Surrogate-model predictions

compound & method & remark & separation work [J/m2] \\
\hline
monoclinic AlNbO$_4$(20$\bar{1}$) on rock-salt MgO(100) & ML-predicted r2SCAN+rVV10 & - & 0.57 \\
P63/mmc PdTe(0001) on I4/m Nb4N5(100) & ML-predicted r2SCAN+rVV10 & - & 1.9 \\
tetragonal Zr$_2$Si(001) on hexagonal LaZn$_5$(0001) & ML-predicted r2SCAN+rVV10 & - & 3.16 \\
hexagonal Zr(10$\bar{1}$1) on hexagonal Zr$_3$Al$_3$C$_5$(0001) & ML-predicted r2SCAN+rVV10 & - & 3.84 \\
tetragonal FePt(101) on TiO$_2$(110) [P4$_2$/mnm] & ML-predicted r2SCAN+rVV10 & this method failed a lab check: work of separation & 0.94 \\
P6/mmm BaAg5(10-10) on I41/amd Sn(101) & ML-predicted r2SCAN+rVV10 & - & 1.36 \\
tetragonal Ta$_2$B(101) on hexagonal MoN(10$\bar{1}$0) & ML-predicted r2SCAN+rVV10 & - & 4.56 \\
hexagonal Sc$_5$Si$_3$(0001) on rhombohedral NaYS$_2$(0001) & ML-predicted r2SCAN+rVV10 & this method failed a lab check: work of separation & 1.21 \\
tetragonal CuAl$_2$(110) on cubic Rb$_2$O(111) & ML-predicted r2SCAN+rVV10 & this method failed a lab check: work of separation & 1.41 \\
Pnma IrSi(011) on R3m Sb2TeSe2(0001) & ML-predicted r2SCAN+rVV10 & this method failed a lab check: work of separation & 0.62 \\
Fd-3m Ca2Nb2O7(110) on F-43m ZnTe(110) & ML-predicted r2SCAN+rVV10 & - & 0.34 \\
TaN(10$\bar{1}$0) [P$\bar{6}$2m] on trigonal V$_6$C$_5$(0001) & ML-predicted r2SCAN+rVV10 & - & 4.81 \\